# Predictions of a model fitted to DFT

cubic PbS(111) grown on orthorhombic GeSe(100) was studied in ML-r2SCAN+rVV10 with HSE06 band edges, where its E_v(PbS) - E_v(GeSe) equals 0.80 eV. tetragonal ZrO2(001) covered by rock-salt MgO(100), coincidence cell 2 was studied in ML-r2SCAN+rVV10 (remark: this method failed a lab check), where its work of separation (WoS) equals 0.78 J m-2. Within ML-r2SCAN+rVV10, triclinic Ba4SrMgBi2Sb2 (P1) is found to have a m_e* of 0.42 m0. monoclinic LaPaS4 (C2/m) was studied in ML-r2SCAN+rVV10, where its hole effective mass m_p* equals 0.93 m0. monoclinic Fr2BiCu3F11 (Cm) was studied in ML-r2SCAN+U and HSE06, where its ε(0) equals 10.2. Nb2O5(100) covered by Ir(111) was studied in ML-r2SCAN+rVV10 with HSE06 band edges, where its Schottky barrier height for electrons equals 0.80 eV. Within ML-r2SCAN, a Ru2Si contact on InGaP2(001) is found to have an interface energy per unit area of 0.64 J m-2. Within ML-r2SCAN+rVV10 with HSE06 band edges, TiO2-terminated BaTiO3(001) covered by Os(0001) is found to have a Schottky barrier height for electrons of 0.19 eV. Within ML-r2SCAN+U, monoclinic Cu3Ti(PO4)4 (Pm) is found to have a predicted electronic band gap of 0.19 eV. Within ML-HSE06, tetragonal Ba4Zr3O10 (I4/mmm) is found to have a high-frequency dielectric constant of 4.06. Ti28.3Si9.9O32.8N29.1 glass was studied in ML-r2SCAN+rVV10 (remark: a learned potential made the glass), where its gravimetric density equals 3.79 g cm⁻³. The (001) surface plane of tetragonal BaTe (barium telluride) (P4/nmm) was studied in ML-r2SCAN+rVV10, where its ionisation energy equals 4.53 eV.